| Compound | Method | ΔG_seg at grain boundaries [eV] |
|---|---|---|
| Ag host with Cr solute at T = 700 K | ML-r²SCAN | -0.03 |